Estimated by a model fitted to DFT

polar orthorhombic HfO2 in Pca21, In-on-Hf substitution and a vacancy left by a missing Hf atom side by side / estimated HSE06 (remark: shallow levels aren't counted) / location of ε(-2/-3) above the valence band edge 2.02 eV